- monoclinic BiGaIn2O6 in P21/m, no. 11: ML-r²SCAN+rVV10 and r²SCAN mean longitudinal optical phonon energy 56 meV
- monoclinic Cr2Mn3O8 in C2/m, no. 12: ML-DFT (r2SCAN) mean longitudinal optical phonon energy 74 meV
- monoclinic Li11Sb5Ti in Cm, no. 8: ML-DFT (r2SCAN) mean longitudinal optical phonon energy 30 meV
- Ba2P2Se6 in P21/c: ML-r²SCAN+rVV10 and r²SCAN mean longitudinal optical phonon energy 18 meV
- tetragonal Co2InNb2Sb in I-42d, no. 122: ML-DFT (r2SCAN) mean longitudinal optical phonon energy 37 meV
- Ag2AlBO4 in I-4: ML-DFT (r2SCAN) mean longitudinal optical phonon energy 59 meV
- orthorhombic GaLa3O6 in Cmc21, no. 36: ML-DFT (r2SCAN) mean longitudinal optical phonon energy 61 meV
- tetragonal GaLaO6Te in I4/mmm, no. 139: ML-DFT (r2SCAN) mean longitudinal optical phonon energy 60 meV
- orthorhombic N3NaSi2 in Cmc21, no. 36: ML-r²SCAN+rVV10 and r²SCAN mean longitudinal optical phonon energy 98 meV
- orthorhombic Al2ErLi3O6 in Pmc21, no. 26: ML-DFT (r2SCAN) mean longitudinal optical phonon energy 77 meV
- trigonal Ca2S3Sr in P-3m1, no. 164: ML-r²SCAN+rVV10 and r²SCAN mean longitudinal optical phonon energy 41 meV
- tetragonal AlCuHgMgTe4 in I-4, no. 82: ML-DFT (r2SCAN) mean longitudinal optical phonon energy 21 meV